A machine-learned model estimated all of the following values to approximate the stated functional; they are not calculations or measurements. Some random noise has been added.

We report the surrogate HSE06 binding energy (separated minus paired, all defects neutral) for the F-on-Ge substitution adjacent to H occupying one Si site in SiGe (F-43m) as 2.7 eV.
The surrogate HSE06 functional places the binding energy (cost of moving the two defects far apart, all species neutral) for InP containing Zr at a site normally held by In and an extra Mo atom between lattice sites as nearest neighbours at 1.1 eV.
The table lists the surrogate HSE06 neutral-pair binding energy (positive when the pair is more stable than its separate neutral parts) for the first-neighbour pair formed by an interstitial Cl atom and substitutional Bi on the Ge site in germanium as 0.5 eV.
The value we adopt for the surrogate r2SCAN separation energy per unit area (after relaxation, impurity kept on the side that minimizes the energy) of a film of Ru(0001) on tugarinovite-type MoO2(010) with 0.15 ML of Al at the interface (remark: not checked against measurements) is 1.91 J/m².
Result for an extra Mn atom between lattice sites at the boundary between Si(001) and a film of HfRu (remark: an idealized interface), surrogate r2SCAN level, bulk-to-interface transfer energy (dopant energy at the best interface site minus that in the semiconductor): -2.26 eV.
Checked the surrogate r2SCAN segregation energy per dopant atom for a single B atom replacing Si at the TiNi2Ga/Si(001) interface (remark: an idealized interface) and got -1.2 eV.
Method: surrogate HSE06; property: complex binding energy (sum of the two neutral formation energies minus that of the neutral pair); structure: substitutional Pd on the Si site paired with Mg on the Si sublattice at nearest-neighbour distance in SiGe, ordered as zinc blende (the real alloy is random); value: 0.5 eV.
The surrogate r2SCAN+rVV10 functional places the relaxed work of adhesion for the Pb(111)/rock salt-type MgO(110) interface with O at 3/4 monolayer coverage (remark: this method failed a lab check: a work of adhesion's change between two substrates) at about 1.2 J/m2.
If you need the segregation energy per dopant atom for Ca on Si(110) with As substituting for Si at the interface (remark: an idealized interface), surrogate r2SCAN gives -1.5 eV.
Modelling a pair of adjacent defects in α-Al2O3 comprising the Se_O substitutional defect and an interstitial N atom with surrogate HSE06, one finds that the pair binding energy (energy of the isolated neutral defects minus that of the neutral pair) is about 0.2 eV.
The predicted minimum segregation energy (interface minus semiconductor interior, at the most favourable site) for Al at an interstitial site at the Si(111) face beneath a layer of VIr3 (remark: an idealized interface), using surrogate r2SCAN, is -2.6 eV.
For the O_S substitutional defect and N substituting for S on neighbouring sites in monolayer WS2, the binding energy (cost of moving the two defects far apart, all species neutral) expected from surrogate HSE06 is 0.85 eV.
